## CsRbSr3AgAs3 (C2/m), (103) surface, from the bulk band edges
ML-DFT (r2SCAN) results
ionization potential (IP): 2.63 eV

## Mo3InLiO8 (P3m1), point defect Mg(Li)
ML-DD-RSH-CAM results
remark: further charges may be stable
(0/+) thermodynamic transition level above the valence band edge: 2.50 eV

## Fe2TmSi2 (I4/mmm), (001) surface
ML-DFT (r2SCAN) results
electron work function: 2.74 eV

## amorphous Ta91La9 oxide
ML-r2SCAN with HSE06's shift results
remark: a learned potential made the glass; this method failed a lab check
predicted E_Tauc: 4.70 eV

## VS2–1L SnSe2 interface
ML-r2SCAN+rVV10 results
rigid work of separation: 0.26 J/m^2

## RbLa3SiS7 (P63), point defect Al(Si), at the chemical potential limit most favorable to the defect
ML-r2SCAN with HSE06 band edges results
remark: further charges may be stable
formation energy ΔE_f with the Fermi level at the center of the bandgap: -0.41 eV

## Fe2AgKS4 (Pc), point defect Vac(Ag)
ML-r2SCAN with HSE06 band edges results
remark: further charges may be stable
(0/+) thermodynamic transition level above the valence band edge: 0.28 eV

## Sr3InSbS7 (I4mm)
ML-hybrid DFT (HSE06) results
predicted energy band gap: 1.44 eV

## TiZnO3 (R-3), oxygen diffusion via vacancies, ion charge: -2, path: the easiest
ML-HSE06 on a learned potential's paths results
diffusion barrier: 0.75 eV

## Ga3ScCa (Cmcm), (021) surface
ML-DFT-PBEsol results
electron work function: 3.60 eV

## film of PtW on HfSiO4
ML-DFT (r2SCAN) results
remark: a learned potential made the glass
unrelaxed work of adhesion: 1.15 J/m^2

## Al(100)–1L PtSe2 interface
ML-r2SCAN+rVV10 with HSE06 band edges results
remark: this method failed a lab check
n-type Schottky barrier: 0.94 eV

## Eu4H9 (I4/mmm), (001) surface
ML-RPBE results
DFT (RPBE) adsorption energy for N*: 0.51 eV

## amorphous Mg0.7Si0.3O0.95N0.24 on monolayer MoS2
ML-r2SCAN with hybrid band edges results
remark: a learned potential made the glass; this method failed a lab check
ΔE_c (Mg0.7Si0.3O0.95N0.24 relative to MoS2): 2.80 eV

## GaCr2Ca (Pnma), neutral point defect Vac(Cr), under chromium-rich conditions
ML-DFT (r2SCAN) results
E_form: 0.90 eV

## VN(100)–1L α-In2Se3 (octahedral In down) interface
ML-r2SCAN+rVV10 results
rigid work of separation: 0.75 J/m^2

## H-terminated diamond(100) with a MgEr overlayer
ML-DFT (r2SCAN) results
energy per unit interface area: 1.17 J/m^2

## bilayer PdSeO3
ML-r2SCAN+rVV10 results
remark: this method failed a lab check
work of adhesion (W_ad): 0.408 J/m^2

## ordered Rb0.5K0.5MgBi (P4mm)
ML-r2SCAN+rVV10, quasi-harmonic to first order results
direction-averaged linear expansion coefficient α_L(300 K) computed with the r2SCAN functional: 21.5 ×10⁻⁶ K⁻¹

## crystalline NiW on amorphous Al2O3
ML-DFT (r2SCAN) results
remark: a learned potential made the glass
unrelaxed work of adhesion: 2.51 J/m^2

## Cu2CsSbBr6 (R-3)
ML-hybrid DFT (HSE06) results
predicted energy band gap: 2.93 eV

## amorphous (SiO2)0.604(HfO2)0.354(Nb2O5)0.042
ML-r2SCAN+rVV10 results
remark: a learned potential made the glass
Young's modulus: 76 GPa

## Sc4GeS3 (R-3m)
ML-DFT (r2SCAN) results
direction-averaged coefficient of linear thermal expansion (CLTE) at 300 K: 12.6 ×10⁻⁶ K⁻¹

## Fe3CrMn2Ge4 (P-4m2)
ML-DFT (r2SCAN) results
rigidity modulus: 52 GPa

## amorphous Be0.8Hf0.2O1.2 on SiGe3
ML-r2SCAN with hybrid band edges results
remark: a learned potential made the glass; this method failed a lab check
ΔE_c (Be0.8Hf0.2O1.2 relative to SiGe3): 3.18 eV

## amorphous Si0.63Al0.37O1.507N0.205
ML-hybrid DFT (HSE06) results
remark: a learned potential made the glass
predicted E_g including tail states: 4.97 eV

## tetragonal MgF2(101)/cubic Cu3VS4(110) heterointerface
ML-r2SCAN+rVV10 with HSE06 band edges results
band offset VBM(MgF2) − VBM(Cu3VS4): -5.25 eV

## CrSc2ZnO6 (P-1), (-213) surface, from the bulk band edges
ML-DFT (r2SCAN) results
ionization potential (IP): 5.92 eV

## cubic SrF2(110)/orthorhombic CuSbS2(001) heterointerface
ML-r2SCAN+rVV10 with HSE06 band edges results
band offset VBM(SrF2) − VBM(CuSbS2): -3.80 eV

## K2GeN6H12 (R-3), (0001) surface, from the bulk band edges
ML-DFT (r2SCAN) results
ionization potential (IP): 4.31 eV

## ordered K0.375Na0.625Cl (R-3m)
ML-r2SCAN+rVV10 results
electron effective mass m*: 0.43 mₑ

## Pt2Hg2PaNa8F22 (P1)
ML-DFT (r2SCAN) results
valence-band hole effective mass: 31.6 mₑ